Neither calculated nor measured, every value below is a machine-learned model's estimate of what the named method would find. Some random noise has been added.

Note that the ML-predicted HSE binding energy (positive if they attract) (between neutral defects) for a complex of W on the Zn site and vanadium in an interstitial position in zinc blende ZnS is 2.8 eV.
Turning to the (Ni_i + Na_i) complex in magnesium monoxide (MgO), the ML-predicted HSE complex binding energy (neutral defects, energy released on pairing) amounts to about 2.0 eV.
Note that the ML-predicted HSE E_bind for neutral defects (isolated defects minus complex) for the (Bi_Sb + S_i) complex in gallium antimonide (GaSb) is 0.5 eV.
What does ML-predicted HSE give for the Eb (neutral defects, energy cost of separating the pair) of the Cd-N pair (Cd_Ca–N_F) in CaF2 (Fm-3m)? about 0.6 eV.
For the vacancy–Zn complex (V_{O}–Zn_{Hf}) in HfZrO₄ (Pc, an ordered alloy), the association energy (neutral defects, isolated defects minus complex) at the ML-predicted HSE level of theory is about 5.7 eV.
ML-predicted HSE | S on As's site next to interstitial H in cubic BAs (F-43m) | binding energy Eb for neutral pair from neutral constituents (positive means attraction) | 1.6 eV
The ML-predicted HSE binding energy of the complex (neutral defects, positive means attraction) for Coᵢ-Tiᵢ in baddeleyite (ZrO₂) is 0.09 eV.
The value we adopt for the ML-predicted HSE pair binding energy (energy cost of separating the pair) for neutral pair from neutral constituents of the complex formed by the Au interstitial and the Ni interstitial (Au_i–Ni_i) in zinc blende ZnSe (F-43m) is 1.6 eV.
ML-predicted HSE | the (Mnᵢ + In_Al) complex in aluminium arsenide | binding energy Eb (neutral pair from neutral constituents, positive if bound) | about 0.51 eV
For the E_bind (energy released on pairing) for neutral pair from neutral constituents for the gallium–boron complex (Ga(B)–B(i)) in cubic boron arsenide, the ML-predicted HSE value is about 0.7 eV.
